Output of a DFT surrogate for materials that may not exist:

ML-r2SCAN run on NiAl3PN5 (P21) finished: ion-clamped dielectric constant (r²SCAN) = 6.3
ML-r²SCANh run on MgNdTaO5 (Pbca) finished: ε(0) = 19
ML-r2SCAN run on CaAl2O4(211) slab (Fd-3m) finished: ionization energy = 5.0 eV
an ML model of a learned potential run on La-Y-Ti-Si-O glass (cation ratio La:Y:Ti:Si = 56:28:9:7) finished: specific mass = 5.4 g/cm3